Approximate values from a learned model for known or invented materials (not calculations):

[ML-r2SCAN] Sr2Au4In2Al [I4/mmm]: daylight through a 10 nm film = 36.4 %